Surrogate-model predictions

monoclinic hafnium dioxide, B(Hf)–Mn(i) / estimated HSE06 / binding energy (positive if they attract) (between neutral defects): 4.6 eV
4H-silicon carbide (No. 186), P(C)–Se(Si) / estimated HSE06 (remark: shallow levels aren't counted) / transition level above valence band (+2/+1): 1.28 eV